Machine-learning estimates, not calculations

Compound & Symmetry & System & Method & Result \\
\hline
alpha-quartz SiO2 & P3221 & P on Si's site next to Sb on Si's site & ML-estimated HSE06 & pairing energy for (P$_\text{Si}$-Sb$_\text{Si}$)$^{2-}$ from P$_\text{Si}^{1-}$ + Sb$_\text{Si}^{1-}$ (positive if bound) 0.7 eV \\
bixbyite In2O3 & Ia-3 & La on In's site next to Mo on In's site & ML-predicted HSE06 & pairing energy for neutral defects (positive if bound) 0.15 eV \\
4H-SiC & - & Ga-Be pair (Ga$_\text{C}$–Be$_\text{i}$) & estimated HSE06 & pairing energy for (Ga$_\text{C}$-Be$_\text{i}$)$^{1+}$ from Ga$_\text{C}^{1-}$ + Be$_\text{i}^{2+}$ (positive if bound) 1.93 eV \\
2H-MoS$_2$ & - & F-I pair (F$_\text{S}$–I$_\text{S}$) & estimated HSE06 & pairing energy for (F$_\text{S}$-I$_\text{S}$)$^{1+}$ from F$_\text{S}^{0}$ + I$_\text{S}^{1+}$ (positive if bound) 0.23 eV \\
o-HfO$_2$ & Pca2$_1$, no. 29 & vacancy-N pair (V$_\text{O}$–N$_\text{i}$) & ML-HSE06 & pairing energy for (V$_\text{O}$-N$_\text{i}$)$^{0}$ from V$_\text{O}^{1+}$ + N$_\text{i}^{1-}$ (positive if bound) 1.61 eV \\
CuAu-I ordered InGaAs$_2$ & - & Cl-vacancy pair (Cl$_\text{As}$–V$_\text{Ga}$), ordered alloy & ML-HSE06 & pairing energy for p-type limit, E$_F$ = E$_v$ (positive if bound) 1.83 eV \\
cubic AlAs & - & Li-O pair (Li$_\text{Al}$–O$_\text{i}$) & ML-estimated HSE06 & pairing energy for E$_F$ = E$_v$ + E$_g$/2 (positive if bound) 0.3 eV \\
h-BN & - & N-S pair (N$_\text{B}$–S$_\text{N}$) & estimated HSE06 & pairing energy for p-type limit, E$_F$ = E$_v$ (positive if bound) -0.68 eV \\
3C-GaP & - & C-I pair (C$_\text{P}$–I$_\text{P}$) & estimated HSE06 & pairing energy for (C$_\text{P}$-I$_\text{P}$)$^{1-}$ from C$_\text{P}^{1-}$ + I$_\text{P}^{0}$ (positive if bound) 0.31 eV \\
cubic GaSb & - & Ge-Te pair (Ge$_\text{Ga}$–Te$_\text{Sb}$) & ML-predicted HSE06 & pairing energy for (Ge$_\text{Ga}$-Te$_\text{Sb}$)$^{0}$ from Ge$_\text{Ga}^{1+}$ + Te$_\text{Sb}^{1+}$ + 2 e⁻ (positive if bound) 0.09 eV \\
monoclinic ZrO2 & P21/c & As on Zr's site next to Hf on Zr's site & ML-HSE06 & pairing energy for (As$_\text{Zr}$-Hf$_\text{Zr}$)$^{1-}$ from As$_\text{Zr}^{1-}$ + Hf$_\text{Zr}^{0}$ (positive if bound) 0.02 eV \\
zinc-blende CdTe & F-43m & Sn on Cd's site next to a vacancy of Cd & estimated HSE06 & pairing energy for (Sn$_\text{Cd}$-V$_\text{Cd}$)$^{0}$ from Sn$_\text{Cd}^{2+}$ + V$_\text{Cd}^{2-}$ (positive if bound) 1.2 eV \\